compound & symmetry & functional & remark & estimated minimum direct energy gap [eV] \\
\hline
C3 N5 Sc1 & No. 14 & ML-r2SCAN+rVV10 & - & 2.4 \\
C8 F4 N2 & No. 19 & ML-r2SCAN+rVV10 & - & 3.2 \\
Al2 Ca1 F8 & No. 15 & ML-r2SCAN+U & - & 8.0 \\
VO2F & P-1 & ML-r2SCAN+rVV10 & - & 2.1 \\
Ca1 Cs2 S2 & No. 72 & ML-HSE06 hybrid DFT & - & 3.8 \\
As3 Ca1 Cl18 N1 O1 & No. 1 & ML-r2SCAN+rVV10 & - & 2.3 \\
In7 Na3 P8 & No. 119 & ML-r2SCAN+rVV10 & - & 0.8 \\
Br1 Li3 O5 Ti2 & No. 8 & ML-HSE06 hybrid DFT & - & 4.1 \\
Cr1 F12 Li6 & No. 2 & ML-HSE06 hybrid DFT & - & 2.0 \\
Ca2 Cu1 Ir1 O6 & No. 2 & ML-r2SCAN+U & - & 0.5 \\
Bi1 Sc1 Te3 & No. 160 & ML-r2SCAN+rVV10 & - & 1.1 \\
N6 Sc2 Sr3 U1 & No. 12 & ML-r2SCAN meta-GGA & - & 1.3 \\
Bi1 La1 O8 Se1 W1 & No. 82 & ML-r2SCAN meta-GGA & - & 3.7 \\
NaCoPtO4 & Imma & ML-HSE06 hybrid DFT & - & 3.5 \\
Mg2Mn3Al6NiO18 & Pc & ML-r2SCAN+U & - & 2.0 \\
H2 K1 Na1 S2 & No. 87 & ML-r2SCAN meta-GGA & - & 4.0 \\
I2 Mg1 O6 & No. 4 & ML-r2SCAN+U & - & 4.2 \\
Dy4 O11 W4 & No. 55 & ML-HSE06 hybrid DFT & 4f levels left out & 1.3 \\
Cs8 Ge5 O14 & No. 167 & ML-HSE06 hybrid DFT & - & 4.9 \\
Cd1 Ga2 Se9 Sr3 & No. 6 & ML-r2SCAN+rVV10 & - & 1.7 \\
Ti3Sn9Rh4O30 & R3m & ML-HSE06 hybrid DFT & - & 2.9 \\
Gd2 O5 Zr1 & No. 63 & ML-r2SCAN+U & - & 4.5 \\
Ba5La3Y2Mn20O35 & P63/m & ML-r2SCAN+U & - & 0.9 \\
Br2 F1 H1 Tl4 & No. 10 & ML-HSE06 hybrid DFT & - & 2.5 \\